Predictions of a model fitted to DFT for known or invented materials (not simulated directly).

- amorphous Nb92Zn8 oxide: ML-DFT-r2SCAN (remark: a learned potential made the glass) static dielectric constant 24
- amorphous aluminum lanthanum oxide (La/(Al+La) = 0.44): ML-DFT-r2SCAN (remark: a learned potential made the glass) static dielectric constant 16
- a-Pb–Te–Se (12 at.% Pb, 59 at.% Te and 29 at.% Se): ML-DFT-r2SCAN (remark: a learned potential made the glass) static dielectric constant 34
- a-Sn–Te (9 at.% Sn and 91 at.% Te): ML-DFT-r2SCAN (remark: a learned potential made the glass) static dielectric constant 42
- amorphous niobium silicon tantalum lanthanum oxide (Si/(Nb+Si+Ta+La) = 0.07, Ta/(Nb+Si+Ta+La) = 0.06, La/(Nb+Si+Ta+La) = 0.05): ML-DFT-r2SCAN (remark: a learned potential made the glass) static dielectric constant 21
- a-HfAlZrO$_{x}$ (Hf:Al:Zr = 63:32:5): ML-DFT-r2SCAN (remark: a learned potential made the glass) static dielectric constant 16
- amorphous zirconium lutetium hafnium oxide (Lu/(Zr+Lu+Hf) = 0.09, Hf/(Zr+Lu+Hf) = 0.07): ML-DFT-r2SCAN (remark: a learned potential made the glass) static dielectric constant 23
- a-TiLaGeTaO$_{x}$ (Ti:La:Ge:Ta = 39:22:22:17): ML-DFT-r2SCAN (remark: a learned potential made the glass) static dielectric constant 20